Furthermore, Mn0.1Cd1.9Re2O7 exhibits an ML-estimated maximum zone-centre phonon frequency of 729 cm⁻¹. Furthermore, AgPt2F9 exhibits an ML-estimated melting temperature of 637 kelvins. Furthermore, Cs0.06I6InKRb1.94 exhibits an ML-estimated bandgap of 1.2 electron volts. Furthermore, ordered Al0.5In0.5Cl3 exhibits an ML-estimated coefficient of thermal conductivity of 0.67 W m⁻¹ K⁻¹.